crystal; symmetry; theory; states at the Fermi level [per eV per atom]
Ir₁₂CoFe₂Sc; I4/mmm; ML-r2SCAN meta-GGA; 0.80
ZnZrSc₂; P4/mmm; ML-r2SCAN meta-GGA; 0.91
Ti9C2In4; P-3c1; ML-r2SCAN meta-GGA; 0.632
Ta2BeIn; Pmmn; ML-r2SCAN meta-GGA; 0.501
Ni₃RuMg₂; P6₃/mmc; ML-r2SCAN meta-GGA; 0.711
Pt2Cu5Ag; I4/mmm; ML-r2SCAN meta-GGA; 0.293
Co₆Hf₅Li; Immm; ML-r2SCAN meta-GGA; 0.313
MnTmB₄; Pbam; ML-r2SCAN meta-GGA; 0.221
In₂Al₇Zr₂Mg; C2/m; ML-r2SCAN meta-GGA; 0.302
Al₂Ce₃Br₂; C2/m; ML-r2SCAN+rVV10; 0.594
TiAuLa₂S₅; Cmc2₁; ML-r2SCAN meta-GGA; 0.166
Zn2Cu2BiAs; P63mc; ML-r2SCAN meta-GGA; 0.156